Learned estimates of DFT results for known or invented materials (not calculations)

* In7La3Ni4 in C2/m: ML-DFT-r2SCAN T_D 232 K